Learned estimates of DFT results for real and hypothetical materials (not calculations).

Q: What does ML-r2SCAN give for CaIn2Bi2 (Ibam) (remark: without LO-TO splitting)?
A: The maximum zone-center phonon frequency (no LO-TO splitting) is 170 cm⁻¹.

Task: estimate the ML-r2SCAN result for MgZr2Ti6SiO19 (P-1) (remark: without LO-TO splitting).
Answer: maximum zone-center phonon frequency (no LO-TO splitting) 893 cm⁻¹

Q: What does ML-r2SCAN give for C9H6O4 (P21/c) (remark: without LO-TO splitting)?
A: The maximum zone-center phonon frequency (no LO-TO splitting) is 3266 cm⁻¹.

Task: estimate the ML-r2SCAN+rVV10 result for Y3AsSe3 (I4132) (remark: without LO-TO splitting).
Answer: maximum zone-center phonon frequency (no LO-TO splitting) 233 cm⁻¹

Q: What does ML-r2SCAN+rVV10 give for Rb2AuAs (Cmcm) (remark: without LO-TO splitting)?
A: The maximum zone-center phonon frequency (no LO-TO splitting) is 205 cm⁻¹.

Q: What does ML-r2SCAN give for MgHf2TiN4 (Imma) (remark: without LO-TO splitting)?
A: The maximum zone-center phonon frequency (no LO-TO splitting) is 626 cm⁻¹.

Q: What does ML-r2SCAN give for NaBa3Si23 (Pm-3n) (remark: without LO-TO splitting)?
A: The maximum zone-center phonon frequency (no LO-TO splitting) is 443 cm⁻¹.

Q: What does ML-r2SCAN+U give for CuTc2O6 (P-1) (remark: without LO-TO splitting)?
A: The maximum zone-center phonon frequency (no LO-TO splitting) is 790 cm⁻¹.

Task: estimate the ML-r2SCAN result for YIF2 (P-3m1) (remark: without LO-TO splitting).
Answer: maximum zone-center phonon frequency (no LO-TO splitting) 411 cm⁻¹

Task: estimate the ML-r2SCAN+rVV10 result for Mo2SiS6 (P1) (remark: without LO-TO splitting).
Answer: maximum zone-center phonon frequency (no LO-TO splitting) 540 cm⁻¹

Task: estimate the ML-r2SCAN result for barium selenide (R3m) (remark: without LO-TO splitting).
Answer: maximum zone-center phonon frequency (no LO-TO splitting) 132 cm⁻¹

Q: What does ML-PBEsol+U give for SrSbO2I (Cmcm) (remark: without LO-TO splitting)?
A: The maximum zone-center phonon frequency (no LO-TO splitting) is 577 cm⁻¹.